A fitted model's guesses (not simulated directly):

Compound; Symmetry; Case; Theory; Remark; Result
Fm-3m Co2FeSi(100) on P4/mmm Ba2Nb5O9(001); -; -; ML-r2SCAN+rVV10; -; work function difference (Co2FeSi minus Ba2Nb5O9) 1.32 eV
Sc2Co10Cu10B3C3; I-4m2, #119; -; ML-DFT-r2SCAN; -; maximum local magnetic moment 1.46 Bohr magnetons
K2Sc2PaSe6; Pmc21, #26; -; ML-r2SCAN+rVV10 shifted to the HSE06 gap; -; direct absorption edge (α = 10 μm⁻¹) 3.43 eV
Y2Ni3ZnP4; P-4m2, #115; -; ML-DFT-r2SCAN; -; stiffness coefficient c11 204 GPa
Ba3Ga3VSi2O14; P321, #150; -; ML-DFT-r2SCAN; -; integrated molar absorption coefficient of the strongest IR band 2801 km/mol
Y6Pd13Al4; Im-3m, #229; -; ML-DFT-r2SCAN; -; phonon free energy at 600 K -174 meV/atom
NiSb(10-10) [P63/mmc] on NiGe(101) [Pnma]; -; -; ML-r2SCAN+rVV10; -; shortest nearest-neighbour distance across the interface 2.42 Å
Ac3InSe6; Cmc21, #36; -; ML-r2SCAN+rVV10 and r2SCAN; -; effective mass of the electron polaron 0.67 m0
Ca2PtIn6; P-3m1, #164; -; ML-DFT-r2SCAN; -; specific heat at constant volume at 298 K 0.224 J/(g K)
LaAuPd3; I-4m2, #119; -; ML-DFT-r2SCAN; -; C_abs/V of a small sphere in water (400–700 nm) 14.0 μm²/μm³
TiVFeCuPt5Rh3; P-1, #2; -; ML-DFT-r2SCAN; -; ε″ (interband, 0.75 eV) 66
GaTiSbO6; Fdd2; at 300 K; ML-DFT-r2SCAN; -; mode-heat-capacity-weighted average anharmonic linewidth as a percentage of frequency 2.01
V3Sb(100) [Pm-3n] on AlB2(10-12) [P6/mmm]; -; -; ML-r2SCAN+rVV10; -; work function difference (V3Sb minus AlB2) -1.31 eV
ErAl3GaAgS8; Cc, #9; antisite Ga on the Al sublattice (Ga_Al), defect formation energy minimized over growth conditions; ML-r2SCAN with HSE06 band edges; further charges may be stable; formation energy (charge 0, Fermi level at VBM) 0.02 eV
Sc2PdZn3; P-3m1; -; ML-DFT-r2SCAN; -; ε″ (interband, 1.5 eV) 19.8
ZrVSi/InGaAs2(001) interface; -; -; ML-r2SCAN with HSE06 band edges; this method failed a lab check; hole barrier height 0.62 eV
VGa4CoGe5; P4mm, #99; -; ML-DFT-r2SCAN; -; stiffness coefficient c11 167 GPa
ZrNiAl2; P4/mmm; -; ML-DFT-r2SCAN; -; R(650 nm) 50.8 %
Mg2Ag5Ni; Pbam; -; ML-DFT-r2SCAN; -; ε1 at 633 nm -13.5
ordered K0.5Na0.5SiCS; C2/c, #15; -; ML-DFT-r2SCAN; -; conduction-band polaron binding energy 73 meV
LiTi6N7; I4/mmm; -; ML-DFT-r2SCAN; -; maximum phonon frequency 711 1/cm
Sr2AgGa; P3m1, #156; -; ML-r2SCAN+rVV10; -; ε″ (interband, 3 eV) 2.75
ZrAl8; P-4m2, #115; -; ML-DFT-r2SCAN; -; stiffness coefficient c11 141 GPa
SrAg2SiSe3O; P1, #1; -; ML-r2SCAN+rVV10; -; VB1–VB2 splitting 1.418 eV